Neither calculated nor measured, every value below is a machine-learned model's estimate of what the named method would find. Some random noise has been added.

Next is interstitial Co paired with interstitial H in zinc-blende Si₀.₅Ge₀.₅ (F-43m, No. 216, an ordered alloy), where surrogate HSE06 puts the association energy for neutral pair from neutral constituents (positive = bound) at 1.4 eV.
Next is the tantalum-platinum pair (Ta_Si–Pt_i) in zinc-blende SiGe (an ordered alloy), where surrogate HSE06 puts the binding energy (positive if they attract) (between neutral defects) at 0.88 eV.
For reference, the surrogate HSE06 binding energy of the added interstitial for a cluster of four Se substituted next to a vacancy in Si after capturing interstitial Mn (remark: all defects neutral) is 0.0 eV.
Q: What is the surrogate HSE06 binding energy E_b (neutral defects, isolated defects minus complex) for a vacancy–Li defect pair (V_Si–Li_i) in zinc-blende SiGe (long-range-ordered alloy)? A: 2.3 eV.
Evaluating the binding energy of the added interstitial for an interstitial B atom added to a cluster of two Al substituted next to a vacancy in diamond-cubic germanium (Fd3̄m) (remark: all defects neutral) with surrogate HSE06 gives about 5.1 eV.
In this work, the complex binding energy (positive if bound) for neutral defects for a nearest-neighbor B_{Ge}–Na_{Ge} pair in diamond-cubic Ge at the surrogate HSE06 level is 1.2 eV.
For the binding energy (positive if they attract) (between neutral defects) of Hf_i–Zr_Ge in zinc blende Si0.5Ge0.5 (ordered alloy phase), surrogate HSE06 yields 1.8 eV.
